1. orthorhombic K4Ti2TeSeS4 in Cmcm: ML-r2SCAN+rVV10 me* 1.3 m₀
2. TaIr/amorphous HfO2: ML-r²SCAN (remark: a learned potential made the glass; this method failed a lab check) gate electrode EWF 4.0 eV
3. C(110) (diamond structure) with a Ga(010) overlayer: ML-r2SCAN+rVV10 with HSE06 band edges Ec − EF at the interface 4.1 eV
4. 1L-SnO on a TiTe2 electrode: ML-r2SCAN+rVV10 energy per unit area to separate the interface into unrelaxed slabs 0.2 J/m²
5. Y3W/amorphous Al2O3: ML-r²SCAN (remark: a learned potential made the glass) work per unit area to separate the interface without relaxation 3.6 J/m²
6. (001)-oriented tetragonal Y5Ag2Bi surface in I4/mcm: ML-r2SCAN+rVV10 surface energy 1.0 J/m²
7. amorphous boron germanium oxynitride (Ge/(B+Ge) = 0.4, N/(N+O) = 0.5): ML-r2SCAN+rVV10 (remark: a learned potential made the glass) tensile modulus 80 GPa
8. IrSbSe in Pca21, Se vacancy: ML-DD-RSH-CAM (remark: further charges may be stable) acceptor level (0/-) above Ev 1.4 eV
9. amorphous Ni0.37Si0.44N0.19 (density 2.613 g/cm³): ML-r2SCAN+rVV10 (remark: a learned potential made the glass) ΔEf -0.3 eV atom⁻¹
10. (10-11)-oriented hexagonal GeTe surface in P-6m2: ML-RPBE adsorption energy of atomic nitrogen at the GGA-RPBE level 1.6 eV
11. 1L-PtTe2 on a VTe2 electrode: ML-r2SCAN+rVV10 with HSE06 band edges (remark: this method failed a lab check) Ec − EF at the interface 0.8 eV
12. MgZn3S4 in I-42m, Li on Mg's site: ML-r2SCAN with HSE06 band edges (remark: further charges may be stable) acceptor level (0/-) above Ev 0.6 eV
13. trigonal Ba2Co2F11 in P3_2: ML-r2SCAN+U effective mass (holes) 38 m₀
14. amorphous Si0.6Al0.27Ge0.13O1.86: ML-r2SCAN+rVV10 (remark: a learned potential made the glass) ΔEf -2.8 eV atom⁻¹
15. YI3 bilayer: ML-r2SCAN+rVV10 (remark: this method failed a lab check) separation energy per unit area 0.17 J/m²
16. crystalline W3ZrN4 on amorphous HfSiO4: ML-r²SCAN (remark: a learned potential made the glass) work per unit area to separate the interface without relaxation 0.9 J/m²